{"formula": "CuAuAl₂Te₄", "sg": "I4̄2m", "xc": "ML-r2SCAN", "r2SCAN electronic dielectric constant": 10}
{"formula": "Ba₃Zn₂O₅", "sg": "C2/c", "xc": "ML-HSE06", "electronic contribution to the dielectric constant": 3.8}
{"formula": "åkermanite-type Sr₂CuSi₂O₇", "xc": "ML-r2SCAN", "electronic contribution to the dielectric constant": 3.1}
{"formula": "Tl₉AlTi₃O₁₂", "sg": "P1", "xc": "ML-r2SCAN", "r2SCAN electronic dielectric constant": 5.4}
{"formula": "KNaSi₁₀O₂₁", "sg": "P2/c", "xc": "ML-HSE06", "electronic contribution to the dielectric constant": 2.3}
{"formula": "BeAl₂Se₄", "sg": "I4₁/a", "xc": "ML-r2SCAN", "r2SCAN electronic dielectric constant": 5.7}
{"formula": "La₃Si₂O₈Cl", "sg": "C2/c", "xc": "ML-HSE06", "electronic contribution to the dielectric constant": 3.4}
{"formula": "CaNb₄O₉", "sg": "P4/n", "xc": "ML-HSE06", "electronic contribution to the dielectric constant": 4.7}
{"formula": "Sn₂Rh₃PbF₁₈", "sg": "P1", "xc": "ML-r2SCAN and HSE06", "electronic contribution to the dielectric constant": 2.9}
{"formula": "Sr2Ge3O8", "sg": "C2/m", "xc": "ML-HSE06", "electronic contribution to the dielectric constant": 3.3}
{"formula": "La2ZnCrO6", "sg": "P-1", "xc": "ML-HSE06", "electronic contribution to the dielectric constant": 5.2}
{"formula": "Mn4Se6S19O5", "sg": "P21/c", "xc": "ML-r2SCAN+U and HSE06", "electronic contribution to the dielectric constant": 4.7}
{"formula": "B₂Si₅C₅N₂", "sg": "R3m", "xc": "ML-r2SCAN", "r2SCAN electronic dielectric constant": 6.1}
{"formula": "Gd4Te4GeO20", "sg": "I41/a", "xc": "ML-HSE06, on the structure from r2SCAN", "electronic contribution to the dielectric constant": 3.8}
{"formula": "Mg₂SnO₃", "sg": "P3̄m1", "xc": "ML-HSE06, on the structure from r2SCAN+U", "electronic contribution to the dielectric constant": 4.8}
{"formula": "CaB2TeO6", "sg": "R-3", "xc": "ML-r2SCAN", "electronic contribution to the dielectric constant": 3.8}
{"formula": "MgFe₂Ta₂O₈(OH)₂", "sg": "P2₁/c", "xc": "ML-HSE06, on the structure from r2SCAN+U", "electronic contribution to the relative permittivity at the HSE06 level": 4.1}
{"formula": "CoTeF₆", "sg": "P1̄", "xc": "ML-HSE06", "electronic contribution to the dielectric constant": 2.5}
{"formula": "KAlSi₂O₆", "sg": "C2/c", "xc": "ML-r2SCAN", "electronic contribution to the dielectric constant": 2.7}
{"formula": "MgCuP", "sg": "F-43m", "xc": "ML-r2SCAN", "electronic contribution to the dielectric constant": 12}
{"formula": "Ag₃AsSe₃", "sg": "R3c", "xc": "ML-HSE06", "electronic contribution to the dielectric constant": 8}
{"formula": "Sr2ZnSeO6", "sg": "Fm-3m", "xc": "ML-HSE06", "electronic contribution to the dielectric constant": 3.9}
{"formula": "Sr2LaAuO6", "sg": "Fm-3m", "xc": "ML-HSE06", "electronic contribution to the dielectric constant": 4.7}
{"formula": "Na5HfAs3", "sg": "P21/c", "xc": "ML-r2SCAN", "electronic contribution to the dielectric constant": 6.7}